# A fitted model's guesses for real and hypothetical materials (not simulated directly)

P1 Pd1 Sr6 in #12 by ML-r2SCAN+rVV10 → ε2 at 2 eV excluding the intraband (Drude) term 6.19
Al9 Cr3 Si1 in #194 by ML-r²SCAN → max. atomic moment 1.39 μB